Machine-learning estimates, not calculations

{"compound": "rutile TiO2", "space_group": "P42/mnm", "system": "K substituting for Ti paired with a Mg atom occupying a Ti site", "method": "ML-predicted HSE06", "remark": "shallow levels aren't counted", "distance of the -3/-5 level below the conduction band [eV]": 1.9}
{"compound": "beta-Si3N4", "system": "Sr on Si's site next to interstitial C", "method": "surrogate HSE06", "remark": "shallow levels aren't counted", "E_C − ε(-2/-4) [eV]": 0.88}
{"compound": "HfZrO4", "space_group": "Pc", "system": "nearest-neighbour configuration of W occupying one Hf site and the Ta-on-Hf substitution, an ordered alloy", "method": "ML-HSE06", "remark": "shallow levels aren't counted", "CBM-referenced depth of ε(+1/0) [eV]": 1.02}